Surrogate-model predictions

ML-predicted HSE06 predicts that the Ge_W-Re_W complex in bulk 2H-WS2 has a binding energy (positive if they attract) (Fermi level at the valence band's top) of 0.17 eV.

ML-estimated HSE06 gives an indium atom occupying a carbon site beside aluminum substituting for silicon in 4H-SiC (remark: shallow levels aren't counted) a transition level below conduction band (-1/-2) of 0.63 eV.

ML-HSE06 gives Sn migration by the interstitial mechanism in AlAs (F-43m) (zinc-blende, charge 0) an activation energy for migration of 1.01 eV.

ML-estimated HSE06 gives one Sb atom in place of a host Si atom and the Zn_Si substitutional defect on neighbouring sites in silicon a charge-neutral pair binding energy of 1.69 eV.

estimated HSE06 gives the nearest-neighbour pair of Sc on the Mg sublattice and As on the O sublattice in MgO (Fm-3m) a pair binding energy (As_O(+2) + Sc_Mg(+1) → As_O–Sc_Mg(+3)) of -0.7 eV.

ML-estimated HSE06 predicts that the C_i defect with substitutional Ta on the Zr site as its nearest neighbour in HfZrO4 (Pc) (an ordered alloy) (remark: shallow levels aren't counted) has a +5/+1 charge-state transition energy above the VBM of 2.91 eV.

ML-estimated r2SCAN gives S on N moving with a neighbouring V_N with charge 0 in Si3N4 (β-phase) a migration enthalpy of 5.1 eV.

surrogate HSE06 gives As occupying one Ga site paired with one Sb atom in place of a host Ga atom at nearest-neighbour distance in beta-Ga2O3 (remark: shallow levels aren't counted) a ε(+2/0) − E_V of 3.4 eV.